TaFe₂Te₃ bilayer by ML-r2SCAN+rVV10 (remark: this method failed a lab check) → work of adhesion 0.340 J m⁻²